## Zr2Cu2Sn (P4/mbm), (110) surface
ML-r2SCAN meta-GGA results
surface energy: 1.7 J/m2

## Ba7Na14Tb4Sb17 (I4/mmm)
ML-r2SCAN+rVV10 results
E_f: -1.0 eV atom⁻¹

## PrRh2Si2 (I4/mmm)
ML-r2SCAN+rVV10 results
remark: 4f levels left out
estimated energy band gap: 0.0 eV

## YPd3 on GaSb(001)
ML-r2SCAN meta-GGA results
interfacial energy: 0.1 J/m2